These calculated values have been blurred a little, so none is exact.

For a Bi<sub>2</sub>Te<sub>2</sub>Se/MgPSe<sub>3</sub> heterobilayer (remark: this method failed a lab check: barrier for holes), the approximate r²SCAN+rVV10 with HSE06 band edges VBM of MgPSe<sub>3</sub> relative to Bi<sub>2</sub>Te<sub>2</sub>Se is -1.33 eV.
Modelling a WSeS/HfSe<sub>2</sub> heterobilayer (remark: this method failed a lab check: barrier for holes) with approximate r²SCAN+rVV10 with HSE06 band edges, one finds that the VBM of HfSe<sub>2</sub> relative to WSeS is about -0.3 eV.
The predicted VBM of BiTeI relative to In<sub>2</sub>Se<sub>3</sub>-up for an In2Se3-up/BiTeI heterobilayer (remark: this method failed a lab check: barrier for holes), using approximate r²SCAN+rVV10 with HSE06 band edges, is 0.41 eV.
Our approximate r²SCAN+rVV10 with HSE06 band edges estimate of the VBM of WSTe relative to HfS<sub>2</sub> for a HfS<sub>2</sub>/WSTe heterobilayer (remark: unreliable, as it has next to no gap; this method failed a lab check: barrier for holes) is about 1.45 eV.
Here the VBM of Mo<sub>0.25</sub>W<sub>0.75</sub>Se<sub>2</sub> relative to WSi<sub>2</sub>N<sub>4</sub> for a WSi<sub>2</sub>N<sub>4</sub>/W<sub>0.75</sub>Mo<sub>0.25</sub>Se<sub>2</sub> heterobilayer (remark: this method failed a lab check: barrier for holes) is given by approximate r²SCAN+rVV10 with HSE06 band edges as -0.01 eV.
Q: What is the approximate r²SCAN+rVV10 with HSE06 band edges VBM of SiH relative to Sb<sub>2</sub>Te<sub>2</sub>Se for a Sb<sub>2</sub>Te<sub>2</sub>Se/SiH heterobilayer (remark: this method failed a lab check: barrier for holes)? A: -0.35 eV.
Evaluating the VBM of In<sub>2</sub>Se<sub>3</sub>-tet relative to WS<sub>2</sub> for a WS<sub>2</sub>/In2Se3-tet heterobilayer (remark: this method failed a lab check: barrier for holes) with approximate r²SCAN+rVV10 with HSE06 band edges gives about 0.44 eV.
System: a PtSe<sub>2</sub>/GaTe heterobilayer (remark: this method failed a lab check: barrier for holes); functional: approximate r²SCAN+rVV10 with HSE06 band edges; VBM of GaTe relative to PtSe<sub>2</sub>: about -0.33 eV.
If approximate r²SCAN+rVV10 with HSE06 band edges is used for WSeTe on Mo0.5W0.5Te2 (remark: this method failed a lab check: barrier for holes), the resulting VBM of Mo<sub>0.5</sub>W<sub>0.5</sub>Te<sub>2</sub> relative to WSeTe is about -0.23 eV.
